{"compound": "monoclinic Mg3Al6Fe2Si6Ru3C3", "space_group": "C2/m", "method": "ML-r2SCAN meta-GGA", "smallest intraband plasma frequency [eV]": 1.09}
{"compound": "tetragonal La2Au3Rh4Sb", "space_group": "P-4m2", "method": "ML-r2SCAN meta-GGA", "smallest intraband plasma frequency [eV]": 1.95}
{"compound": "Cr2MnGa", "space_group": "Imm2", "method": "ML-r2SCAN meta-GGA", "smallest intraband plasma frequency [eV]": 1.92}
{"compound": "trigonal V2FeW6", "space_group": "P-3", "method": "ML-r2SCAN meta-GGA", "smallest intraband plasma frequency [eV]": 3.95}